Approximate values from a learned model

At the ML-r2SCAN level, cubic Sc$_{6}$Mg$_{2}$CN (Fm$\bar{3}$m) shows a CIE L* of 73.9.